Properties predicted by machine learning for known or invented materials

We ran ML-r²SCAN on amorphous 47.3SiO2-45.2SrO-7.5Al2O3 (mol%) (remark: a learned potential made the glass) and found that its formation energy per atom (ΔE_f) is -3.16 eV/atom.

We ran ML-r²SCAN+D3 on amorphous As14Ga7Se79 (remark: a learned potential made the glass) and found that its formation energy per atom (ΔE_f) is -0.05 eV/atom.

We ran ML-r²SCAN+D3 on amorphous Ga31Te50Se19 (remark: a learned potential made the glass) and found that its formation energy per atom (ΔE_f) is -0.25 eV/atom.

When amorphous Ge79Y21 oxynitride with 27% N is calculated with ML-r²SCAN (remark: a learned potential made the glass), the formation energy per atom (ΔE_f) is -1.95 eV/atom.